{"compound": "CoAl(110) on ZrO2(001) (tetragonal zirconia structure)", "method": "ML-r²SCAN+rVV10", "remark": "this method failed a lab check", "ideal work of separation [J/m²]": 1.43}
{"compound": "NiAl (110) deposited on ZnAl₂O₄ (001)", "method": "ML-r²SCAN+rVV10", "remark": "this method failed a lab check", "ideal work of separation [J/m²]": 0.91}
{"compound": "Nb (110) deposited on GaPO₄ (011̄2)", "method": "ML-r²SCAN+rVV10", "remark": "this method failed a lab check", "ideal work of separation [J/m²]": 2.21}
{"compound": "Au (001) deposited on S-terminated Ti₂SC (0001)", "method": "ML-r²SCAN+rVV10", "remark": "this method failed a lab check", "ideal work of separation [J/m²]": 1.44}